Estimated by a model fitted to DFT

## monoclinic hafnia, bromine diffusing interstitially, q=+3
ML-estimated r²SCAN results
migration barrier: 2.39 eV

## gallium nitride, V$_{\mathrm{Ga}}$–Na$_{\mathrm{Ga}}$ pair
estimated HSE06 results
binding energy E$_{b}$ (positive means attraction) for neutral defects: 2.47 eV

## 3C-silicon carbide, Cl$_{\mathrm{C}}$–Cl$_{\mathrm{C}}$ pair
ML-HSE06 results
binding energy E$_{b}$ (positive means attraction) for (Cl$_{\mathrm{C}}$–Cl$_{\mathrm{C}}$)$^{+4}$ from Cl$_{\mathrm{C}}^{+2}$ + Cl$_{\mathrm{C}}^{+2}$: -0.93 eV

## silicon, Si$_{\mathrm{i}}$–Li$_{\mathrm{i}}$ pair
ML-predicted HSE06 results
binding energy E$_{b}$ (positive means attraction) for neutral defects: 1.2 eV

## corundum (aluminum oxide), P$_{\mathrm{Al}}$–Nb$_{\mathrm{Al}}$ pair
ML-estimated HSE06 results
binding energy E$_{b}$ (positive means attraction) for (Nb$_{\mathrm{Al}}$–P$_{\mathrm{Al}}$)$^{0}$ from Nb$_{\mathrm{Al}}^{0}$ + P$_{\mathrm{Al}}^{0}$: 1.13 eV

## zinc telluride, vacancy-assisted diffusion of substitutional lutetium on zinc sites, q=-1
ML-estimated HSE06 results
migration barrier: 1.49 eV

## cubic scandia (Ia$\bar{3}$), Ba$_{\mathrm{Sc}}$–As$_{\mathrm{O}}$ pair
ML-HSE06 results
remark: shallow levels aren't counted
(0/+2) level relative to the valence band maximum: 2.48 eV

## tetragonal zirconium dioxide, vacancy-assisted diffusion of substitutional hafnium on zirconium sites, q=-4
ML-predicted HSE06 results
migration barrier: 3.32 eV

## bixbyite indium(III) oxide, Li$_{\mathrm{i}}$–S$_{\mathrm{O}}$ pair
estimated HSE06 results
binding energy E$_{b}$ (positive means attraction) for Fermi energy at mid-gap: -0.41 eV

## β-silicon nitride (P6$_{3}$/m), Be$_{\mathrm{Si}}$–Al$_{\mathrm{Si}}$ pair
ML-estimated HSE06 results
binding energy E$_{b}$ (positive means attraction) for (Al$_{\mathrm{Si}}$–Be$_{\mathrm{Si}}$)$^{-1}$ from Al$_{\mathrm{Si}}^{0}$ + Be$_{\mathrm{Si}}^{-1}$: 0.59 eV

## cubic boron nitride (F$\bar{4}$3m), Sn$_{\mathrm{B}}$–Br$_{\mathrm{N}}$ pair
ML-predicted HSE06 results
remark: shallow levels aren't counted
(−1/0) level relative to the valence band maximum: 5.38 eV

## zinc oxide, P$_{\mathrm{O}}$–Na$_{\mathrm{Zn}}$ pair
ML-predicted HSE06 results
remark: shallow levels aren't counted
(+4/+5) level relative to the valence band maximum: 0.23 eV

## aluminum nitride, Zn$_{\mathrm{Al}}$–N$_{\mathrm{Al}}$ pair
ML-HSE06 results
remark: shallow levels aren't counted
(−4/−3) level relative to the valence band maximum: 5.12 eV